Surrogate-model predictions

hexagonal GeO2, complex formed by a Hf substitutional on Ge and an Ag substitutional on Ge by estimated HSE06 => binding energy E_b for Ag_Ge (q = 0) + Hf_Ge (q = 0) ⇌ (Ag_Ge-Hf_Ge) (q = 0) (positive = bound) 0.64 eV